Estimates, from a fitted model

# ML-estimated volume per atom [Å³ per atom]; ML-estimated thermal conductivity [W/m·K]
LaTlSn: 29 2.41
KIn2CuSe4: 28 1.02
KAl$_{3}$Mo$_{3}$O$_{12}$F$_{4}$: 13.5 2.76
KSeCeN: 24 3.52
MgGeSb$_{2}$Te$_{5}$: 30 0.61
NaBi(GeO$_{3}$)$_{2}$ (C2/c): 13.7 1.78
Cd$_{3}$AsSe$_{4}$I: 28 0.56
Fe$_{2}$ZrCl$_{2}$O$_{3}$ (P4/mbm): 16.0 2.77
RbMoOVO4Re: 13.8 3.78
CoSi$_{12}$H$_{14}$Te$_{2}$N$_{4}$O$_{14}$: 13.4 2.21
V$_{2}$S$_{2}$O$_{3}$: 15.5 2.95
Zr$_{6}$NiAl$_{1.9}$Ge$_{0.1}$: 20 11.0
Tm6CuP2 (P-62m): 23 4.90
SrCrBO3F2: 11.6 3.39
CeZnCa$_{3}$: 37 5.1
H$_{5}$C$_{7}$IN$_{2}$Cl$_{2}$O$_{3}$: 13.6 1.72